About these data: all values are estimated by a machine-learned model of the named method and are neither calculated nor measured. Some random noise has been added.

The estimated hybrid DFT (HSE06) number for the incremental interstitial binding energy of the vacancy-centred In4V cluster in Si-I with interstitial hafnium attached (remark: all defects neutral) is 1.34 eV.
We consider the dopant-decorated vacancy S2V in α-germanium with chromium at an interstitial site attached, for which the estimated hybrid DFT (HSE06) attachment energy (one extra neutral interstitial joining a neutral cluster, positive if bound) is 2.70 eV.
In estimated hybrid DFT (HSE06), the trap binding energy (last interstitial only, all species neutral, positive if trapped) associated with an extra chromium atom between lattice sites trapped by a vacancy whose nearest neighbours include four C in diamond cubic Si (Fd-3m) is about 2.01 eV.
Estimated hybrid DFT (HSE06) puts the binding energy (positive if they attract) (between neutral defects) for Ag on Si's site next to interstitial Zn in diamond cubic Si (Fd-3m) at 1.8 eV.
For the binding energy (neutral defects, energy cost of separating the pair) for a Co interstitial defect next to a substitutional As impurity in diamond-cubic Ge (Fd-3m), the estimated hybrid DFT (HSE06) value is about 0.6 eV.
The estimated hybrid DFT (HSE06) data give the trapping energy (energy released when the neutral cluster binds one more neutral interstitial) for a single niobium interstitial added to the GeV complex in silicon-I as about 2.9 eV.
The short answer is that the estimated hybrid DFT (HSE06) binding energy of the complex (positive = bound) for neutral pair from neutral constituents for W on Ge's site next to interstitial B in diamond-cubic Ge (Fd-3m) is about 2.6 eV.
If you need the pairing energy for neutral defects (energy cost of separating the pair) for the H-Fe pair (H_i–Fe_Ge) in α-germanium, estimated hybrid DFT (HSE06) gives about 2.1 eV.
The value we adopt for the estimated hybrid DFT (HSE06) total vacancy-dopant binding energy of a vacancy whose nearest neighbours include one Sn and one Al in α-Ge (remark: all defects neutral) is about 1.4 eV.
In the case of a vacant site bordered by two Mg and two N in substitutional positions in Ge, the vacancy-dopant cluster binding energy (amount by which the neutral cluster lies below all its isolated neutral parts) from estimated hybrid DFT (HSE06) is 4.9 eV.
Question: For the Ta–Li complex (Ta(i)–Li(Si)) in Si, what is the binding energy (positive if they attract) (between neutral defects) in estimated hybrid DFT (HSE06)? Answer: about 2.9 eV.
